# ML estimates for materials that may not exist

Q: What does ML-DFT (r2SCAN) give for FeCo$_{2}$WAu$_{4}$ [I4/mmm]?
A: The ρλ product along the best axis is 13 ×10⁻¹⁶ Ω m².

Task: estimate the ML-DFT (r2SCAN) result for Cr$_{3}$P [Pm$\bar{3}$n].
Answer: ε′(633 nm) 5

Task: estimate the ML-hybrid DFT (HSE06) result for Cs$_{2}$ZnGeSe$_{4}$ [C2/c].
Answer: estimated minimum direct energy gap 2.8 eV

Task: estimate the ML-DFT (r2SCAN) result for LaTmZrTa$_{2}$Al$_{2}$Ag [I4/mmm].
Answer: speed of sound (transverse waves) 2.2 km s⁻¹